# Values estimated by a neural network for materials that may not exist

According to ML-r2SCAN+rVV10 with HSE06 band edges, ML MoSe2/Zn(0001) (remark: this method failed a lab check) has an electron barrier of 0.6 eV. According to ML-r2SCAN, the Zr impurity in Ni at T = 700 K has a free energy of segregation to grain boundaries of -1.1 eV.